monoclinic Si2Se3 (space group Cm, No. 8), temperature: 300; ML-r2SCAN+rVV10; mean lattice thermal conductivity with one isotope of each element at 300 K by the Boltzmann equation in r2SCAN: 1.54 W/(m K)
monoclinic Nd5NS4 (space group P2_1, No. 4), (1 0 0) face; ML-RPBE; adsorption energy of N by RPBE: -0.05 eV
Na5WSbSe2S6 (space group I-4); ML-r²SCAN; mean lattice thermal conductivity with one isotope of each element at 300 K by the Boltzmann equation in r2SCAN: 0.44 W/(m K)
rhombohedral Sr7Zr(BO3)6 (space group R-3, No. 148), Br_O center; ML-DD-RSH-CAM (remark: further charges may be stable); transition level above valence band (+1/0): 5.87 eV
rhombohedral LiYSe2 (space group R-3m, No. 166), neutral V_Se center, selenium-rich environment; ML-r2SCAN+rVV10; formation energy: 4.75 eV
La2Cr2C3 (space group C2/m), neutral Cr vacancy, Cr-rich; ML-r²SCAN; formation energy: 2.32 eV
orthorhombic TaCoP (space group Pnma, No. 62), neutral V_P center, phosphorus-rich environment; ML-r²SCAN; formation energy: 3.12 eV
tetragonal Pd (space group I4_1/amd, No. 141), isolated N impurity; ML-r²SCAN; heat of solution from its element: 1.64 eV
rhombohedral KNdS2(10-14)/chalcopyrite copper aluminum ditelluride (110) interface; ML-r2SCAN+rVV10 with HSE06 band edges (remark: 4f levels left out); valence offset (film less substrate): -1.65 eV
rhombohedral SrMgPd2Ga4 (space group R-3m, No. 166), (10-11) face; ML-RPBE; adsorption energy of H by RPBE: -0.05 eV
AlAs0.8125Sb0.1875/In0.4375Al0.5Ga0.0625P on InP(001); ML-HSE06+SOC (remark: this method failed a lab check); hole barrier from the first layer into the second: 0.33 eV
orthorhombic CsNO2 (space group Pnma, No. 62); ML-r2SCAN+rVV10; estimated band gap: 3.03 eV
Lu3Ga5O12 garnet, Zr_Lu center; ML-r2SCAN with HSE06 band edges (remark: further charges may be stable); transition level above valence band (0/-1): 5.44 eV
tetragonal K3Np2O7 (space group I4/mmm, No. 139), Ge_Np center, at the allowed chemical potentials that minimize its formation energy; ML-r2SCAN with HSE06 band edges (remark: further charges may be stable); formation energy with Fermi level in mid gap: 2.09 eV
monoclinic Rb8Sr3MnI12Cl4 (space group Cm, No. 8), (0 1 0) face; ML-r2SCAN+rVV10; ionization potential: 5.37 eV
non-crystalline C63N16Si21 (density 2.219 g/cm³); ML-r2SCAN+rVV10 (remark: a learned potential made the glass); Young's modulus: 180 GPa
monoclinic C14H12N2O3 (space group Cc, No. 9); ML-r²SCAN (remark: without LO-TO splitting); highest zone-center phonon: 3221 cm-1
hexagonal KNiBr3 (space group P6_3/mmc, No. 194), (10-10) face, from the bulk band edges; ML-HSE; ionization potential: 6.40 eV
rhombohedral Hf2ReCl (space group R-3m, No. 166); ML-r2SCAN+rVV10; estimated band gap: 0.00 eV
osmium(0001) bonded to Pb-terminated lead titanate (100) (tetragonal perovskite structure); ML-r2SCAN+rVV10 (remark: this method failed a lab check); work of separation: 1.04 J/m²
monoclinic Rb4Ag2InAlAs4 (space group C2/m, No. 12); ML-r²SCAN; estimated band gap: 0.97 eV
β-AlGa0.75In0.25O3/β-Ga1.75In0.25O3 heterojunction, strained to β-Al0.25In0.25Ga1.5O3 (010); an ML model of a dielectric-dependent hybrid+SOC (remark: this method failed a lab check); electron barrier from the first layer into the second: -0.82 eV
Pmmn Cu3Al(001) on Pna21 MgSiN2(120); ML-r2SCAN+rVV10 (remark: this method failed a lab check); work of separation: 2.01 J/m²
monoclinic Hf9Mg2Zn6BPt6 (space group C2/m, No. 12); ML-r²SCAN; bulk modulus: 142 GPa
amorphous Si93Ga7 oxide; ML-r2SCAN with HSE06's shift (remark: a learned potential made the glass; this method failed a lab check); estimated Tauc gap: 6.70 eV
C6H6AgN3O4 (space group P21/c); ML-G0W0 with spin-orbit coupling; estimated band gap: 4.48 eV
orthorhombic calcium chloride (110) covered by orthorhombic Ag2GeS3(100); ML-r2SCAN+rVV10 (remark: this method failed a lab check); work of separation: 0.26 J/m²
Ag2HfS3 (space group Cmce), (001) surface, from the bulk band edges; ML-HSE; ionization potential: 5.91 eV
nickel(111) bonded to niobium monoxide (110) (niobium monoxide structure); ML-r2SCAN+rVV10 (remark: this method failed a lab check); work of separation: 3.35 J/m²
PdGa/4H-SiC(000-1) Schottky contact; ML-r²SCAN; interface energy: 1.78 J/m²
Na0.5K0.5SbO3/strontium stannate heterojunction, strained to CaHf0.5Ge0.5O3 (001); an ML model of a dielectric-dependent hybrid+SOC (remark: this method failed a lab check); electron barrier from the first layer into the second: 2.20 eV
trigonal DyMg2S3 (space group P-3m1, No. 164); ML-r2SCAN+rVV10; formation energy: -1.85 eV/atom